Task: estimate the ML-r2SCAN+rVV10 result for Be4GeS5 (P63mc, hexagonal).
Answer: E_coh per atom 4.50 eV per atom

Q: What does ML-DFT (r2SCAN) give for Bi2MgPtO6 (R3, rhombohedral)?
A: The E_coh per atom is 4.30 eV per atom.

Q: What does ML-r2SCAN+rVV10 give for Ba3BeO4 (Pnma, orthorhombic)?
A: The E_coh per atom is 5.69 eV per atom.

Q: What does ML-r2SCAN+rVV10 give for ZnBiSn4Al4F30 (P-1, triclinic)?
A: The E_coh per atom is 4.57 eV per atom.

Task: estimate the ML-DFT (r2SCAN) result for CaScBe4Pd7 (P63mc).
Answer: E_coh per atom 4.43 eV per atom

Q: What does ML-DFT (r2SCAN) give for Y4Cu2SiPd2Se12 (R3m, rhombohedral)?
A: The E_coh per atom is 4.37 eV per atom.

Task: estimate the ML-DFT (r2SCAN) result for MgZrAgNi6 (Pbam, orthorhombic).
Answer: E_coh per atom 4.43 eV per atom

Q: What does ML-r2SCAN+rVV10 give for Cs2TlAlO4 (I-4, tetragonal)?
A: The E_coh per atom is 4.35 eV per atom.

Q: What does ML-DFT (r2SCAN) give for Rb2SrCr2O8 (R-3m, rhombohedral)?
A: The E_coh per atom is 4.90 eV per atom.

Task: estimate the ML-DFT (r2SCAN) result for PaFe3Pt2Rh4 (F-43m, cubic).
Answer: E_coh per atom 5.73 eV per atom

Q: What does ML-r2SCAN+rVV10 give for Pt4RuSb3 (C2/m, monoclinic)?
A: The E_coh per atom is 5.13 eV per atom.

Q: What does ML-DFT (r2SCAN) give for Cs2LaReN4 (Pmn21, orthorhombic)?
A: The E_coh per atom is 4.79 eV per atom.

Task: estimate the ML-DFT (r2SCAN) result for Sc2MnAu (P4/mmm, tetragonal).
Answer: E_coh per atom 4.15 eV per atom

Task: estimate the ML-DFT (r2SCAN) result for IrAgSi2 (P2/c).
Answer: E_coh per atom 5.10 eV per atom

Q: What does ML-DFT (r2SCAN) give for CaNiGa (P1, triclinic)?
A: The E_coh per atom is 3.63 eV per atom.

Task: estimate the ML-DFT (r2SCAN) result for Cr8Nb5 (Amm2, orthorhombic).
Answer: E_coh per atom 4.50 eV per atom

Task: estimate the ML-r2SCAN+rVV10 result for Zr6TaAu3C6Ce2 (P3m1, trigonal).
Answer: E_coh per atom 6.94 eV per atom

Task: estimate the ML-r2SCAN+rVV10 result for Rb6Ac2ScBi3Se12 (P2/m, monoclinic).
Answer: E_coh per atom 3.84 eV per atom

Q: What does ML-DFT (r2SCAN) give for TlBaF5 (C2/c, monoclinic)?
A: The E_coh per atom is 4.19 eV per atom.

Task: estimate the ML-DFT (r2SCAN) result for Sc2Rh5AuB2 (P4/mbm, tetragonal).
Answer: E_coh per atom 5.91 eV per atom

Q: What does ML-r2SCAN+rVV10 give for ordered In0.75Ga0.25Sb (P-4m2, tetragonal)?
A: The E_coh per atom is 2.94 eV per atom.

Q: What does ML-DFT (r2SCAN) give for Ca2YRh9 (P-3)?
A: The E_coh per atom is 5.11 eV per atom.

Q: What does ML-r2SCAN+rVV10 give for Hf4Th8Hg3H18N24 (Cc, monoclinic)?
A: The E_coh per atom is 5.14 eV per atom.

Q: What does ML-DFT (r2SCAN) give for SrLa2Pt2 (P4/mbm, tetragonal)?
A: The E_coh per atom is 5.16 eV per atom.